Compound	Theory	Remark	Interface separation energy [J m⁻²]
rhombohedral arsenic(0001)/rhombohedral chromium germanium telluride (0001) interface	ML-r2SCAN+rVV10	this method failed a lab check	0.3
cubic strontium fluoride (111)/cubic cadmium selenide (110) interface, coincidence cell 2	ML-r2SCAN+rVV10	this method failed a lab check	0.4
Fd-3m Si(111) on Pbcm CaNb2O4(010)	ML-r2SCAN+rVV10	this method failed a lab check	1.2
hexagonal tungsten diselenide (0001)/rhombohedral RbLuS<sub>2</sub>(10-14) interface	ML-r2SCAN+rVV10	this method failed a lab check	0.3
trigonal calcium metaantimonate (10-11)/tetragonal iron platinum (100) interface	ML-r2SCAN+rVV10	this method failed a lab check	2.3
orthorhombic platinum silicide (101)/cubic ThGe(100) interface, coincidence cell 2	ML-r2SCAN+rVV10	this method failed a lab check	2.4
cubic cadmium oxide (100)/tetragonal tin dioxide (110) interface, coincidence cell 2	ML-r2SCAN+rVV10	this method failed a lab check	1.3
hexagonal molybdenum monocarbide (11-20)/monoclinic Nb<sub>2</sub>Se<sub>3</sub>(10-1) interface	ML-r2SCAN+rVV10	this method failed a lab check	1.5
I4/mmm Ba4As2O(110) on R-3m BaTiF6(10-10)	ML-r2SCAN+rVV10	this method failed a lab check	0.6
tetragonal bismuth oxyselenide (103)/orthorhombic bismuth vanadate (001) interface	ML-r2SCAN+rVV10	this method failed a lab check	0.7
I4/mmm Bi2O2Se(101) on P-6m2 InSe(0001)	ML-r2SCAN+rVV10	this method failed a lab check	0.2
orthorhombic La<sub>3</sub>TaO<sub>7</sub>(110)/hexagonal tungsten diselenide (0001) interface	ML-r2SCAN+rVV10	this method failed a lab check	0.4
cubic gold(111)/tetragonal tantalum borate (110) interface	ML-r2SCAN+rVV10	this method failed a lab check	0.5
orthorhombic scandium(III) selenide (001)/cubic gallium phosphide (110) interface	ML-r2SCAN+rVV10	this method failed a lab check	1.1
cubic zinc sulfide (100)/cubic strontium telluride (100) interface	ML-r2SCAN+rVV10	this method failed a lab check	0.6
Fm-3m Au(100) on P-3m1 SrMg2N2(10-11)	ML-r2SCAN+rVV10	this method failed a lab check	1.3